Surrogate-model predictions

P6/mmm YGa2 (0001)/I4/mmm Ba2HfS4 (001) interface by ML-estimated r2SCAN+rVV10 (remark: this method failed a lab check: work of separation) -> work per unit area to separate the interface into two free surfaces 1.2 J m-2
P6_3/mmc Ti (0001)/Pnma NiGe (101) interface by ML-estimated r2SCAN+rVV10 -> work per unit area to separate the interface into two free surfaces 4.22 J m-2
P6_3/mmc Ru (10-11)/I4/mmm Ba2ZrS4 (001) interface by ML-estimated r2SCAN+rVV10 (remark: this method failed a lab check: work of separation) -> work per unit area to separate the interface into two free surfaces 2.04 J m-2
Fm-3m Cu(100) on P42/mnm GeO2(100) by ML-estimated r2SCAN+rVV10 (remark: this method failed a lab check: work of separation) -> work per unit area to separate the interface into two free surfaces 0.85 J m-2
Fm-3m K2PtCl6 (110)/Fm-3m SrF2 (110) interface by ML-estimated r2SCAN+rVV10 -> work per unit area to separate the interface into two free surfaces 0.19 J m-2
P-3m1 MgBr2(0001) on R-3c TeO3(10-11) by ML-estimated r2SCAN+rVV10 -> work per unit area to separate the interface into two free surfaces 0.2 J m-2
I4/mcm Mo2B (001)/Pm-3m MgAu (110) interface by ML-estimated r2SCAN+rVV10 -> work per unit area to separate the interface into two free surfaces 3.05 J m-2
P6_3/mmc Zr3Al3C5 (0001)/P6_3/mmc V2AlC (0001) interface by ML-estimated r2SCAN+rVV10 -> work per unit area to separate the interface into two free surfaces 3.33 J m-2